Neural-network predictions for known or invented materials (not simulated directly)

We ran ML-r²SCAN+rVV10 on single-layer SnS supported on NiSi$_2$(111) and found that its unrelaxed work of separation is 0.92 J/m². We ran ML-r²SCAN+D4 on Cu$_2$P$_7$ (copper phosphide) [#12] and found that its shear modulus is 54 GPa.